Estimated by a model fitted to DFT

- 4H-SiC in P63mc, Fe replacing a Si atom next to a C vacancy: ML-estimated HSE06 association energy for Fe_Si(-1) + v_C(+2) → Fe_Si–v_C(+1) 2.38 eV